MgF₂·2H₂O [C2/m, #12] by ML-r²SCAN+U+rVV10 -> CBM effective mass 0.52 mₑ
Au₂O₇V₂ [C2/m, #12] by ML-DFT (r2SCAN) -> effective mass (holes) 1.31 mₑ
Bi₂La₂PtRh [P6₃mc, #186] by ML-DFT (r2SCAN) -> G 29.2 GPa
Te₃Y₂ [R3̄m, #166], tellurium diffusion via vacancies, ion charge: -2, path: the easiest by ML-r²SCAN+rVV10 on a learned potential's paths -> activation barrier for hopping 1.46 eV
HfS2 [P-3m1], Cr on Hf's site by ML-r²SCAN+rVV10 with HSE06 band edges (remark: further charges may be stable) -> acceptor level (0/-1) above Ev 0.60 eV
RuGa in contact with Si(111), with As segregation by ML-r²SCAN with HSE06 band edges (remark: this method failed a lab check) -> electron injection barrier 0.53 eV
ScNiGa₂ in contact with Si(110) by ML-DFT (r2SCAN) -> areal energy density of the interface 0.64 J/m²
Cd₆O₈Rh [Fm3̄m, #225] by ML-r²SCAN+U -> formation energy from the elements -1.21 eV atom⁻¹
AuCuF₄ (011) surface [P1̄, #2], from the bulk band edges by ML-DFT (r2SCAN) -> ionization energy 7.66 eV
Ca₃GeNi₃ [Cmcm, #63] by ML-DFT (r2SCAN) -> formation energy from the elements -0.30 eV atom⁻¹
amorphous SiₓGe₁₋ₓO₂ (x = 0.9)/In₂AsP by ML-r²SCAN with hybrid band edges (remark: a learned potential made the glass; this method failed a lab check) -> conduction band offset Ec(Si₀.₉Ge₀.₁O₂) − Ec(In₂AsP) 4.35 eV
Al₄Pd₅Ta [P4/mmm, #123] by ML-DFT (r2SCAN) -> plasma frequency 6.34 eV